Output of a DFT surrogate

## triclinic Cl2H3O2Sn2Tc in P-1
ML-HSE06 hybrid DFT results
electronic contribution to the dielectric constant: 4.78

## Rb3Pd2 in P63/mmc
ML-r2SCAN meta-GGA results
incompressibility: 13.0 GPa

## tetragonal AgMgZr in I4mm
ML-r2SCAN meta-GGA results
Drude plasma energy ħΩ_p: 4.23 eV

## cubic As7AuIn8 in F-43m
ML-DFT (PBEsol) results
estimated electronic band gap: 0.00 eV

## cubic AsH6Si3 in I213
ML-r2SCAN meta-GGA results
electronic dielectric permittivity εel (r2SCAN meta-GGA): 2.97

## DyOF in R-3m
ML-r2SCAN meta-GGA results
shear modulus G: 71 GPa

## non-crystalline Ge-Al-Mg-O (cation ratio Ge:Al:Mg = 41:32:27)
ML-r2SCAN meta-GGA results
remark: a learned potential made the glass
formation energy per atom: -2.61 eV per atom

## non-crystalline Ta-Bi-O (cation ratio Ta:Bi = 69:31)
ML-r2SCAN with HSE06's shift results
remark: a learned potential made the glass; this method failed a lab check
estimated optical gap E_opt from Tauc extrapolation: 4.25 eV